Rough figures, taken from calculations and perturbed at random

With approximate HSE06, we obtain for substitutional C on the Si sublattice paired with a N_i interstitial in 4H-SiC (remark: C_Si–N_i(+2) can rearrange into a lower defect; the host may rearrange around C_Si–N_i(+2); C_Si–N_i can rearrange into a lower defect; N_i can rearrange into a lower defect) a pair binding energy (C_Si(0) + N_i(+2) → C_Si–N_i(+2)) of 3.23 eV.
Calculations on the first-neighbour pair formed by the S_O substitutional defect and the O_i defect in monoclinic HfO2 (space group P21/c) with approximate HSE06 yield a reaction energy gain for S_O(0) + O_i(-2) → S_O–O_i(-2) of 0.33 eV.